Estimates only: a machine-learned model predicted what each named method would give, and no value below is a calculation or measurement. Some random noise has been added.

Our ML-predicted hybrid DFT (HSE06) estimate of the incremental interstitial binding energy for the defect in Si (silicon) made by adding interstitial O to the Te3V cluster (remark: all defects neutral) is about 0.9 eV.
For reference, the ML-predicted r2SCAN+rVV10 relaxed work of separation (impurity left on the energetically preferred surface) for baddeleyite-structured ZrO2(-111) covered first with C at a dose of 4.5e14 cm^-2 and then with CoAl(110) (remark: this method failed a lab check: a work of adhesion's change between two substrates) is 0.90 J m-2.
The E_b (energy released on pairing) for neutral defects that ML-predicted hybrid DFT (HSE06) assigns to the Fe–Se complex (FeGe–SeGe) in zinc-blende Si0.5Ge0.5 (#216, alloy with ordered site occupancy) is 1.7 eV.
Q: What is the ML-predicted hybrid DFT (HSE06) incremental interstitial binding energy for Si-I containing a single Li interstitial attached to a single Be3V defect (remark: all defects neutral)? A: 1.76 eV.
For Ir(111) on Ru-ended RuSi(111) with B at a dose of 1.1e15 cm^-2 trapped beneath the film (remark: not checked against measurements), the film-substrate work of separation (including relaxation, with the impurity remaining on the surface where it is more stable) expected from ML-predicted DFT (r2SCAN) is about 4.1 J m-2.
Method: ML-predicted hybrid DFT (HSE06); property: pair binding energy (neutral defects, positive = bound); structure: Se on Si's site next to interstitial Zr in diamond cubic Si (Fd-3m); value: 1.2 eV.
ML-predicted hybrid DFT (HSE06) puts the trapping energy (energy released when the neutral cluster binds one more neutral interstitial) for a single Sn4V defect in diamond-cubic Ge (Fd-3m) after capturing one W atom in an interstitial position at 2.41 eV.
With ML-predicted hybrid DFT (HSE06), the pair binding energy for neutral defects (isolated defects minus complex) for V_Hf–Ge_Zr in HfZrO4 (Pc, ordered alloy phase) is -0.1 eV.
Evaluating the segregation energy (negative when the best interface site is more stable than a site inside the semiconductor) for Ge occupying one Si site at an interface site in the HfRh3 (relaxed from COD 1537856)/Si(111) stack (remark: an idealized interface) with ML-predicted DFT (r2SCAN) gives 0.22 eV.
The ML-predicted DFT (r2SCAN) result for the dopant segregation energy (positive if the dopant prefers the semiconductor interior to every interface site) of the Ge-on-Si substitution at the buried interface of Ti3Pt5 (relaxed from COD 1522192)-covered Si(111) (remark: an idealized interface) is about -0.1 eV.
The ML-predicted hybrid DFT (HSE06) value of the pair binding energy (positive if bound) for neutral pair from neutral constituents for O at the As position adjacent to vanadium at the Ga position in GaAs is 1.0 eV.
If ML-predicted r2SCAN+rVV10 is used for the Co(0001)/TiC(110) interface after the addition of 0.40 ML of H (remark: this method has passed no lab check, and failed one on pairs that react), the resulting relaxed separation work (lower of the values for leaving the impurity on the film or on the substrate) is 3.7 J m-2.
For the selenium-vacancy pair (Se_O–V_Si) in tetragonal HfSiO4 (I41/amd), the ML-predicted hybrid DFT (HSE06) binding energy (positive if they attract) (between neutral defects) is 7.2 eV.
In ML-predicted DFT (r2SCAN), the relaxed work of separation (cost per unit area of detaching the film, with the impurity on the more favourable face) associated with the Cu(111)-on-IrO2(101) interface carrying C at a dose of 4.1e14 cm^-2 (remark: not checked against measurements) is about 1.4 J m-2.
ML-predicted hybrid DFT (HSE06) binding energy (positive if they attract) (between neutral defects) for the (F_i + Pd_Ge) complex in tetragonal GeO2: 1.3 eV.
